{"formula": "a-ZrO2/LaPd interface", "xc": "ML-r2SCAN", "remark": "a learned potential made the glass; this method failed a lab check", "effective metal work function [eV]": 3.58}
{"formula": "amorphous Sb77La14B9 oxynitride with 13% N", "xc": "ML-r2SCAN", "remark": "a learned potential made the glass", "low-frequency dielectric constant": 21.4}
{"formula": "Ba3Sc2F12", "sg": "Pnnm", "case": "interstitial Sc", "xc": "ML-HSE06", "remark": "further charges may be stable", "transition level ε(-1/0) measured from the VBM [eV]": 8.26}
{"formula": "amorphous Ta68Si27Sc5 oxide", "xc": "an ML model of a learned potential", "mass density ρ_m [g/cm³]": 5.39}
{"formula": "non-crystalline C0.58H0.22B0.2 (ρ = 2.242 g/cm³)", "xc": "ML-r²SCAN+rVV10", "remark": "a learned potential made the glass", "formation energy per atom [eV atom⁻¹]": 0.33}
{"formula": "Sr2Ir2O7", "sg": "P31", "xc": "ML-r2SCAN", "formation energy from the elements [eV atom⁻¹]": -1.71}
{"formula": "Ca2AlSbPd", "sg": "I4/m", "xc": "ML-r2SCAN", "elastic shear modulus [GPa]": 26.3}
{"formula": "ScGaS2", "sg": "P63/mmc", "xc": "ML-r²SCAN+rVV10", "remark": "without LO-TO splitting", "maximum zone-center phonon frequency (no LO-TO splitting) [cm⁻¹]": 356}
{"formula": "Mo6O", "sg": "P-1", "case": "(011) surface", "xc": "ML-r2SCAN", "E_vac − E_F [eV]": 4.09}
{"formula": "hafnium germanate (HfGeO4)", "sg": "I41/amd", "xc": "ML-r2SCAN", "ε_elec from r2SCAN": 3.93}
{"formula": "BaTiO3/NaTaO3 on SrTiO3(001)", "xc": "an ML model of a dielectric-dependent hybrid + spin-orbit coupling", "remark": "this method failed a lab check", "valence band offset E_v(BaTiO3) − E_v(NaTaO3) [eV]": 0.69}
{"formula": "Y4Nb4Al4W2C5", "sg": "P-3m1", "xc": "ML-r2SCAN", "bulk modulus K [GPa]": 143}
{"formula": "Ca2ZrSnO6", "sg": "P3", "xc": "ML-r2SCAN", "estimated band gap [eV]": 4.55}
{"formula": "orthorhombic Ru2Si(010) on an orthorhombic Zn2SnO4(100) [spinel (110)] substrate", "xc": "ML-r²SCAN+rVV10 with HSE06 band edges", "remark": "this method failed a lab check", "n-type barrier height [eV]": 0.08}
{"formula": "hexagonal MnAs(10-10) on top of half-Heusler TmNiSb(110)", "xc": "ML-r²SCAN+rVV10", "remark": "this method failed a lab check", "ideal work of separation [J/m2]": 1.70}
{"formula": "Mg3WN4", "sg": "Pmn21", "xc": "ML-r2SCAN", "ε_elec from r2SCAN": 4.61}
{"formula": "GdSi contact on 4H-SiC(000-1)", "xc": "ML-r2SCAN", "energy per unit interface area [J/m2]": 1.93}
{"formula": "KH4Cl5", "sg": "I41/a", "xc": "ML-rev-vdW-DF2", "estimated band gap [eV]": 5.54}
{"formula": "Cs2LiRhCl6", "sg": "P-3m1", "xc": "ML-r²SCAN+rVV10", "effective mass of a hole (m*_h) [mₑ]": 6.0}
{"formula": "Al8IrW", "sg": "I41md", "xc": "ML-PBEsol", "bulk modulus K [GPa]": 128}
{"formula": "β-AlInxGa1−xO3 (x = 0.5)/β-AlxIn1−xGaO3 (x = 0.5) heterostructure (substrate: β-Ga2O3(001))", "xc": "an ML model of a dielectric-dependent hybrid + spin-orbit coupling", "remark": "this method failed a lab check", "valence band offset E_v(β-AlIn0.5Ga0.5O3) − E_v(β-Al0.5In0.5GaO3) [eV]": -0.21}
{"formula": "non-crystalline Zr0.52Al0.32Hf0.09Y0.07O1.805", "xc": "ML-r2SCAN", "remark": "a learned potential made the glass", "low-frequency dielectric constant": 18.5}
{"formula": "Ba2SrPbS4", "sg": "Imma", "xc": "ML-r²SCANh", "estimated band gap [eV]": 3.18}
{"formula": "FeBC4As4", "sg": "P-43m", "xc": "ML-r2SCAN", "remark": "without LO-TO splitting", "maximum zone-center phonon frequency (no LO-TO splitting) [cm⁻¹]": 1296}
{"formula": "RbBiS2", "sg": "R-3m", "case": "neutral sulfur monovacancy (V_S), S-rich conditions", "xc": "ML-r²SCAN+rVV10", "formation enthalpy [eV]": 2.58}
{"formula": "non-crystalline Ga7Nb62Se18Si13", "xc": "ML-r²SCAN with HSE06's shift", "remark": "a learned potential made the glass; this method failed a lab check", "estimated E_Tauc [eV]": 2.75}
{"formula": "In0.125Ga0.875N/ZnO on AlN(0001)", "xc": "ML-HSE06 + spin-orbit coupling", "remark": "this method failed a lab check", "valence band offset E_v(In0.125Ga0.875N) − E_v(ZnO) [eV]": 0.09}
{"formula": "Ba4Y6Bi2Sb2O21", "sg": "P-1", "case": "carriers: electrons", "xc": "ML-HSE06 with spin-orbit coupling where it matters, over all directions", "average electron effective mass [mₑ]": 1.44}
{"formula": "Sr3GePtN4", "sg": "R3", "case": "temperature: 300", "xc": "ML-r2SCAN", "isotopically pure average lattice thermal conductivity at room temperature (r2SCAN, BTE) [W/m·K]": 2.90}
{"formula": "amorphous SiO2/HfO2 with an oxide layer of 50% Po and 50% Y, at 3.6×10¹⁴ cations/cm²", "xc": "ML-r2SCAN", "remark": "a learned potential made the glass; this method failed a lab check; the HfO2 is largely crystalline", "shift in threshold voltage [V]": -0.736}
{"formula": "strontium thiogallate (SrGa2S4)", "sg": "Fddd", "case": "hafnium-on-gallium substitution (Hf_Ga)", "xc": "ML-r²SCAN with HSE06 band edges", "remark": "further charges may be stable", "transition level ε(0/+1) measured from the VBM [eV]": 3.16}
{"formula": "ScY3Pt4Ta4", "sg": "P-1", "xc": "ML-LDA", "bulk modulus K [GPa]": 153}